* Hf$_{14}$Zr$_9$Al$_{21}$Mo$_4$Rh$_8$ (space group Immm): ML-r²SCAN figure of merit ρλ along the optimal transport axis 18.3 ×10⁻¹⁶ Ω m²
* Sr$_8$As$_3$Se$_2$S$_2$ (space group I4/mmm): ML-r2SCAN+rVV10 figure of merit ρλ along the optimal transport axis 53.4 ×10⁻¹⁶ Ω m²